Estimated by a model fitted to DFT

Formula & Case & Theory & Result \\
\hline
zinc-blende GaP & Mo_int(0) & estimated r2SCAN & activation energy for migration 1.15 eV \\
diamond & O atom at an interstitial site with charge -2 & estimated r2SCAN & migration barrier 3.18 eV \\